Rough figures, taken from calculations and perturbed at random.

Modelling C2/m Gd3BiO3(20-1) on Fm-3m CaF2(111) (remark: 4f levels left out) with approximate r2SCAN+rVV10 with HSE06 band edges, one finds that the hole barrier from Gd<sub>3</sub>BiO<sub>3</sub> into CaF<sub>2</sub> is 8.24 eV.
If approximate r2SCAN+rVV10 with HSE06 band edges is used for Ge(100) deposited on orthorhombic BaTiO<sub>3</sub>(100), the resulting hole barrier from Ge into BaTiO<sub>3</sub> is 3.44 eV.
Estimated hole barrier from Te<sub>2</sub>SO<sub>7</sub> into ZrSiO<sub>4</sub> for Pmn21 Te2SO7(010) on I41/amd ZrSiO4(110) (approximate r2SCAN+rVV10 with HSE06 band edges): -0.91 eV.
The table lists the approximate r2SCAN+rVV10 with HSE06 band edges hole barrier from CaTe into ScNiSb for Fm-3m CaTe(100) on F-43m ScNiSb(110) as -1.47 eV.
In approximate r2SCAN+rVV10 with HSE06 band edges, the hole barrier from BaZrN<sub>2</sub> into Ba<sub>2</sub>In<sub>2</sub>O<sub>5</sub> associated with P4/nmm BaZrN2(001) on Ima2 Ba2In2O5(100) is 2.31 eV.
System: P21/c As2S3(010) on Pn-3m Cu2O(110); functional: approximate r2SCAN+rVV10 with HSE06 band edges; hole barrier from As<sub>2</sub>S<sub>3</sub> into Cu<sub>2</sub>O: about -1.68 eV.
Estimated hole barrier from Ba<sub>2</sub>ZnO<sub>3</sub> into CuAlO<sub>2</sub> for Ba<sub>2</sub>ZnO<sub>3</sub>(001) deposited on hexagonal CuAlO<sub>2</sub>(10-10) (approximate r2SCAN+rVV10 with HSE06 band edges): -0.86 eV.
Approximate r2SCAN+rVV10 with HSE06 band edges predicts the hole barrier from Ge<sub>2</sub>ON<sub>2</sub> into BiGaO<sub>3</sub> for Ge<sub>2</sub>ON<sub>2</sub>(110) deposited on BiGaO<sub>3</sub>(001) to be about -0.09 eV.
We report the approximate r2SCAN+rVV10 with HSE06 band edges hole barrier from ZnSe into YNiBi for ZnSe(110) deposited on YNiBi(110) as about -1.4 eV.
Going by approximate r2SCAN+rVV10 with HSE06 band edges, the hole barrier from Sr<sub>3</sub>Ti<sub>2</sub>O<sub>7</sub> into CuAlTe<sub>2</sub> for Sr<sub>3</sub>Ti<sub>2</sub>O<sub>7</sub>(001) deposited on CuAlTe<sub>2</sub>(001) should be -0.1 eV.
Based on approximate r2SCAN+rVV10 with HSE06 band edges, the hole barrier from BiO<sub>2</sub> into Si for BiO<sub>2</sub>(111) deposited on Si(111) is estimated at about -2.03 eV.
Approximate r2SCAN+rVV10 with HSE06 band edges | ScAlN<sub>2</sub>(010) [wurtzite (10-10)] deposited on SnO<sub>2</sub>(100) | hole barrier from ScAlN<sub>2</sub> into SnO<sub>2</sub> | 1.9 eV
With approximate r2SCAN+rVV10 with HSE06 band edges, the hole barrier from HfGeTe<sub>4</sub> into IrP<sub>3</sub> for Cmc21 HfGeTe4(010) on Im-3 IrP3(110) is about -0.51 eV.
In approximate r2SCAN+rVV10 with HSE06 band edges, the hole barrier from Ba<sub>5</sub>Sb<sub>4</sub> into YNiBi associated with Ba<sub>5</sub>Sb<sub>4</sub>(100) deposited on YNiBi(100) is about -0.24 eV.
